Rough figures, taken from calculations and perturbed at random

| Formula | Case | Method | Transition level above valence band (-2/-3) [eV] |
|---|---|---|---|
| m-HfO₂ | Sr_Hf–Ti_Hf pair | approximate HSE06 | 4.83 |